Within ML-r2SCAN with HSE06 band edges, nickel substituting for cobalt (Ni$_{Co}$) in CaFe2O4-type CaCo$_{2}$O$_{4}$ (at the chemical potential limit most favorable to the defect) (remark: further charges may be stable) is found to have an E$_{f}$(q = 0, E$_{F}$ = E$_{VBM}$) of 0.52 eV.
La2NiIn3 (Pmm2) was studied in ML-DFT-r2SCAN, where its cohesion energy equals 3.83 eV per atom.
Within ML-r2SCAN+rVV10, NaInN (Fm-3) is found to have an estimated minimum vertical gap between the valence and conduction bands of 0.71 eV.
Ca$_{4}$TaB$_{16}$Mo$_{3}$ (#123) was studied in ML-DFT-r2SCAN, where its unscreened intraband plasma energy equals 3.03 eV.
MgGa2S4 (I-4) (at 300 K) was studied in ML-DFT-r2SCAN, where its thermal diffusivity α (lattice only) equals 6.6 mm²/s.
Within ML-DFT-r2SCAN, Rb$_{2}$AgMg$_{2}$F$_{7}$ (#139) is found to have an electron effective mass in the ab plane of 0.59 mₑ.
Within ML-r2SCAN+rVV10, Ti$_{2}$GeAs$_{3}$S$_{12}$ (#176) is found to have a √⟨v_F²⟩ of 2.48 ×10⁵ m/s.
Within ML-DFT-r2SCAN, Cu$_{6}$TaNbS$_{8}$ (#115) is found to have a maximum thickness-shear electromechanical coupling coefficient k² of 0.9 %.
Within ML-DFT-r2SCAN, Fe$_{3}$As$_{2}$Au$_{2}$ (#221) is found to have an E(lowest non-FM order) − E(FM) of -38 meV per magnetic atom.
Co5Ir5C4 (R32) was studied in ML-DFT-r2SCAN, where its transport spin polarization P$_{t}$ equals 11 %.
Tl$_{2}$SrMg$_{2}$F$_{8}$ (#26) was studied in ML-r2SCAN+rVV10 shifted to the HSE06 gap, where its estimated absorption threshold measured from the band-gap energy equals 0.158 eV.
EuGd2Te4 (Pnma) was studied in ML-DFT-r2SCAN, where its phonon contribution to the Helmholtz free energy (T = 50 K) equals 15.5 meV per atom.